Estimates, from a fitted model

ML-estimated T_m [K]:
NiO4Zn3: 1869
I6K2Os: 693
MoTa11: 2909
MgRh2: 1647
CaBr2O4: 750
Cl4Sn: 290
SiYb2: 1453
Au2Zr: 1910
Cl13Hg9P3Re: 534
AlEr3 [Pm-3n]: 1452
Pb2Pt: 908
AsBiNi2O6: 1478
Fe8P9Pr26 [P4/mbm]: 1194
Dy2Ir2Se7: 1622
FHfN: 2222
Na6O9Y4 [P-1]: 1875
Cl11Hg5Rb [C2/m]: 558
Hf2INa16NbO14: 1395
CeNa8O6: 1287
Hg2Sm: 1351
CoLaSe3: 1392
CeTe1.872O0.078 [P4/nmm]: 1731
BaMn2S4Sn: 1404
Cs1.33Na0.67: 324